Estimated by a model fitted to DFT

According to ML-predicted HSE, the aluminum-fluorine pair (Alᵢ–F_O) in α-alumina has a pairing energy (Fermi level in the middle of the gap, energy cost of separating the pair) of -1.2 eV.

According to ML-estimated HSE, Fe on Hf's site next to interstitial vanadium (V, which isn't a vacancy) in HfO2 (space group Pca21) (remark: shallow levels aren't counted) has an E(+/0) - E_VBM of 3.24 eV.